Surrogate-model predictions

Fm-3m KH(110) on Pm-3m KZnF3(100) by ML-estimated r2SCAN+rVV10 → work of interfacial separation 1.57 J/m^2
P63/mmc SrIn2P2(0001) on P42/nmc ZrO2(101) by ML-estimated r2SCAN+rVV10 → work of interfacial separation 1.03 J/m^2
CdZnTe2(100) [zincblende (110)] on a RbCl(100) substrate by ML-estimated r2SCAN+rVV10 → work of interfacial separation 0.2 J/m^2
ScNi2(111) on a BiI3(0001) substrate by ML-estimated r2SCAN+rVV10 (remark: this method failed a lab check: work of separation) → work of interfacial separation 1.39 J/m^2